Learned estimates of DFT results for real and hypothetical materials (not simulated directly):

Calculations on orthorhombic SrB5O7F3 [Cmc21] (T = 300 K) with ML-r2SCAN yield an isotopically pure lattice thermal conductivity of 1.79 W/(m K).
Calculations on the LaScO3(111) (Pnma)/LuCuAs2(11-22) (P63/mmc) interface, coincidence cell 2 with ML-r2SCAN+rVV10 (remark: this method failed a lab check) yield a work of separation of 1.58 J/m².
With ML-r2SCAN, we obtain for hexagonal ordered Hf2In0.5Al0.5N [P-6m2] a bulk modulus of 161 GPa.
With ML-r2SCAN, we obtain for the (0001) surface plane of trigonal V4Sc2O9 [P-3c1] an ionization energy of 3.46 eV.
With ML-r2SCAN+D3, we obtain for amorphous Ga–Ge–Si–Se (5 at.% Ga, 12 at.% Ge, 11 at.% Si and 72 at.% Se) (remark: a learned potential made the glass) a formation energy of -0.25 eV/atom.
Calculations on a pair of Ba_Ra and Ra_Ba antisite defects in orthorhombic Ra4Ba3O7 [Immm] (charge: 0) with ML-r2SCAN yield an energy to exchange two nearby atoms of -0.29 eV.
With ML-r2SCAN+U+rVV10 and HSE06, we obtain for monoclinic Au2V14Ba4O31 [Cc] a static dielectric constant of 17.6.
With an ML model of the study of adsorption in HSE06 (starting from r2SCAN's structures), we obtain for the (131) surface plane of orthorhombic CoAl3MnHf3 [Cmmm] an adsorption energy of CO by HSE06 of -2.55 eV.